ML-r2SCAN+rVV10 with HSE06 band edges predicts that the Ir(111)/ML Bi2Se3 contact (remark: this method failed a lab check) has an n-type Schottky barrier of -0.64 eV.
ML-DFT (r2SCAN) predicts that Nd4CdOSe6 (Pnnm) (at 300 K) has a phonon thermal conductivity of the isotopically pure crystal of 0.83 W/(m·K).
ML-r2SCAN+rVV10 with HSE06 band edges gives Co(0001) on a BaO-terminated BaSnO3(001) substrate an n-type Schottky barrier of -0.41 eV.
ML-r2SCAN+rVV10 predicts that a-(Y2O3)0.754(HfO2)0.175(SrO)0.07 (remark: a learned potential made the glass) has a volumetric mass density of 5.53 g/cm3.
ML-DFT (r2SCAN) predicts that the (01-12) surface plane of Zr2Co3Ir (R-3m, no. 166) has a vacuum work function of 3.99 eV.
ML-r2SCAN+rVV10 predicts that a-Hf0.72Si0.28O1.405N0.396 (remark: a learned potential made the glass) has a volumetric mass density of 7.82 g/cm3.
ML-r2SCAN+rVV10 with HSE06 band edges predicts that monolayer BiOI on NbC(100) (remark: this method failed a lab check) has an n-type Schottky barrier of -0.58 eV.
ML-r2SCAN with hybrid band edges gives a film of amorphous Al0.9Si0.1O1.33P0.15 on 4H-SiC (remark: a learned potential made the glass; this method failed a lab check) a conduction-edge offset (barrier for electrons) of 1.35 eV.